According to ML-r2SCAN+rVV10 with HSE06 band edges, a film of tetragonal lanthanum oxychloride (001) on trigonal SrMg$_{2}$As$_{2}$ (0001) has a valence offset (film less substrate) of -4.29 eV.